Surrogate-model predictions for known or invented materials (not calculations):

With ML-r2SCAN+rVV10, we obtain for a-Si0.61B0.27Al0.12O1.647N0.105 (remark: a learned potential made the glass) a Young's modulus of 62 GPa. Calculations on amorphous Zr94Mo6 oxide with ML-r2SCAN+rVV10 (remark: a learned potential made the glass) yield a Young's modulus of 134 GPa. Calculations on a-(SiO2)0.655(P2O5)0.13(TiO2)0.215 with ML-r2SCAN+rVV10 (remark: a learned potential made the glass) yield a Young's modulus of 61 GPa. With ML-DFT-r2SCAN, we obtain for Fe53Al25W22 metallic glass (at.%) (remark: a learned potential made the glass; the modulus is about 15% above a fully relaxed glass's) a Young's modulus of 155 GPa. Calculations on a-Ge0.62Ti0.2Hf0.18O0.839N0.774 with ML-r2SCAN+rVV10 (remark: a learned potential made the glass) yield a Young's modulus of 119 GPa. With ML-r2SCAN+rVV10, we obtain for amorphous Sn58In22La12Mg8 oxide (remark: a learned potential made the glass) a Young's modulus of 116 GPa. Calculations on amorphous Si68Ca23Zn9 oxide with ML-r2SCAN+rVV10 (remark: a learned potential made the glass) yield a Young's modulus of 66 GPa. Calculations on a-Ga56N19H25 (at.%, 2.346 g/cc) with ML-r2SCAN+rVV10 (remark: a learned potential made the glass) yield a Young's modulus of 121 GPa. Calculations on amorphous Si95H5 at 2.596 g/cm³ with ML-r2SCAN+rVV10 (remark: a learned potential made the glass) yield a Young's modulus of 130 GPa. Calculations on a-Ni73Si18O9 (at.%) with ML-DFT-r2SCAN (remark: a learned potential made the glass; the modulus is about 15% above a fully relaxed glass's) yield a Young's modulus of 120 GPa. Calculations on a-(SnO2)0.586(In2O3)0.191(Al2O3)0.083(HfO2)0.14 with ML-r2SCAN+rVV10 (remark: a learned potential made the glass) yield a Young's modulus of 127 GPa. Calculations on amorphous Ti56Ge30Ta14 oxide with ML-r2SCAN+rVV10 (remark: a learned potential made the glass) yield a Young's modulus of 90 GPa. With ML-r2SCAN+rVV10, we obtain for amorphous Ga21S21Se43Te15 (remark: a learned potential made the glass) a Young's modulus of 22 GPa. Calculations on a-Zr25Te65S10 (at.%) with ML-r2SCAN+rVV10 (remark: a learned potential made the glass) yield a Young's modulus of 26 GPa. With ML-r2SCAN+rVV10, we obtain for a-(HfO2)0.543(TiO2)0.394(Al2O3)0.064 (remark: a learned potential made the glass) a Young's modulus of 140 GPa. Calculations on amorphous Fe59Zr30Hf11 oxide with ML-r2SCAN+rVV10 (remark: a learned potential made the glass) yield a Young's modulus of 118 GPa. With ML-r2SCAN+rVV10, we obtain for a-(Sc2O3)0.471(SiO2)0.529 (remark: a learned potential made the glass) a Young's modulus of 106 GPa. With ML-r2SCAN+rVV10, we obtain for a-(HfO2)0.485(B2O3)0.212(Sc2O3)0.167(Al2O3)0.136 (remark: a learned potential made the glass) a Young's modulus of 120 GPa. Calculations on a-(Ta2O5)0.493(GeO2)0.507 with ML-r2SCAN+rVV10 (remark: a learned potential made the glass) yield a Young's modulus of 80 GPa. Calculations on amorphous Zr44Bi33Hf15Si8 oxide with ML-r2SCAN+rVV10 (remark: a learned potential made the glass) yield a Young's modulus of 91 GPa. Calculations on Co52Zr16B32 metallic glass (at.%) with ML-DFT-r2SCAN (remark: a learned potential made the glass; the modulus is about 15% above a fully relaxed glass's) yield a Young's modulus of 190 GPa. With ML-r2SCAN+rVV10, we obtain for a-Ga20In4Te76 (at.%) (remark: a learned potential made the glass) a Young's modulus of 23 GPa. Calculations on a-(GeO2)0.675(Ta2O5)0.325 with ML-r2SCAN+rVV10 (remark: a learned potential made the glass) yield a Young's modulus of 72 GPa. With ML-DFT-r2SCAN, we obtain for Co73Zr12B8P7 metallic glass (at.%) (remark: a learned potential made the glass; the modulus is about 15% above a fully relaxed glass's) a Young's modulus of 150 GPa.